Ru in an hcp Co matrix (T = 600 K); ML-r2SCAN meta-GGA; free energy change per solute atom on segregation from the bulk to grain boundaries -0.20 eV
Sb in Ni at 800 K; ML-r2SCAN meta-GGA; free energy change per solute atom on segregation from the bulk to grain boundaries -0.72 eV
rhenium in copper at 650 K; ML-r2SCAN meta-GGA; free energy change per solute atom on segregation from the bulk to grain boundaries -0.26 eV
ruthenium in iridium at 600 K; ML-r2SCAN meta-GGA; free energy change per solute atom on segregation from the bulk to grain boundaries -0.07 eV
N in Al at 650 K; ML-r2SCAN meta-GGA; free energy change per solute atom on segregation from the bulk to grain boundaries -0.34 eV
barium in ruthenium at 450 K; ML-r2SCAN meta-GGA; free energy change per solute atom on segregation from the bulk to grain boundaries -1.94 eV
Ni in Rh at 700 K; ML-r2SCAN meta-GGA; free energy change per solute atom on segregation from the bulk to grain boundaries -0.21 eV
tantalum in tungsten at 550 K; ML-r2SCAN meta-GGA; free energy change per solute atom on segregation from the bulk to grain boundaries -0.22 eV
antimony in titanium at 700 K; ML-r2SCAN meta-GGA; free energy change per solute atom on segregation from the bulk to grain boundaries -0.31 eV
iodine in platinum at 650 K; ML-r2SCAN meta-GGA; free energy change per solute atom on segregation from the bulk to grain boundaries -1.01 eV
Zr in Ru at 750 K; ML-r2SCAN meta-GGA; free energy change per solute atom on segregation from the bulk to grain boundaries -0.62 eV
chromium in tantalum at 400 K; ML-r2SCAN meta-GGA; free energy change per solute atom on segregation from the bulk to grain boundaries -0.63 eV